Machine-learning estimates (not first-principles results):

Task: estimate the ML-r²SCAN+rVV10 result for Cs2GeI2Cl2 in I4/mmm.
Answer: estimated least direct gap with spin-orbit coupling 1.58 eV

Q: What does ML-DFT-r2SCAN give for Cu₂Nb₂Zr₃ in I4/mmm, #139?
A: The states at Fermi level is 0.91 per eV per atom.

Task: estimate the ML-DFT-r2SCAN result for TaZn₅ in Cmmm, #65 (remark: probably metallic, and in good metals electrons carry most of the heat).
Answer: minimum lattice thermal conductivity 0.92 W/(m K)

Task: estimate the ML-HSE06 + SOC result for the interface of Ga₀.₆₂₅Al₀.₃₇₅As with InP, (001) orientation, at the in-plane lattice constant of InP.
Answer: estimated first layer's gap 1.17 eV

Q: What does ML-DFT-r2SCAN give for a neutral vacant platinum site (Va_Pt) in Ac₂PtSn₆ in Cmmm, #65 (in the platinum-rich limit)?
A: The change of net moment is 0.00 μB.

Task: estimate the ML-DFT-r2SCAN result for C₂STeY₄ in P6̄m2, #187.
Answer: sunlight absorbed by an opaque piece 66.9 %

Q: What does ML-r²SCAN shifted to the HSE06 gap give for Ba₂Cs₆Np₆O₂₁Zn in Ama2, #40?
A: The refractive index at long wavelengths is 1.99.

Q: What does ML-DFT-r2SCAN give for Al₂Ir₄Zn₇Zr₃ in R3̄m, #166?
A: The highest plasma frequency is 3.37 eV.